Estimates for ideal, clean interfaces

hexagonal NbN(10-11)/V2MoO8(010) / estimated r²SCAN+rVV10 (remark: this method failed a lab check: work of separation) / work of separation: 4.15 J/m²